Estimates, from a fitted model

ML-estimated highest optical phonon frequency [wavenumbers]
Os0.97Ru0.03, 225
Ca0.01Yb0.99H1.92, 1096
Ca2HIO6, 1608
Ag2CdSnTe4, 184
O3YYb, 628
KAg(CAl)2, 848
SrCd2TeO6, 704
C6Cl4S2, 1485
RbKMoO4, 905
La2Re3O7, 688
Fe3S2, 384
K0.6Rb0.4O, 772
BaSiAg2Se4, 407
Rb2Mn2, 204
LaTe2Mo3S7Br13, 488
Li2Ba(WO4)2, 929
CsAuC2N2 [R-3], 2257
LaAlTeO6, 749
CuSe2Br, 220
CaH2AsClO3, 2043
YbF2 (ytterbium(II) fluoride), 325
BaTl2F4, 339
F (fluorine) [Cmce], 1147
ScTaO4, 848